Machine-learning estimates, not calculations

With surrogate HSE06, we obtain for copper replacing an aluminum atom next to niobium at an aluminum site in corundum (Al2O3) (remark: shallow levels aren't counted) a ε(0/-1) − E_V of 4.56 eV.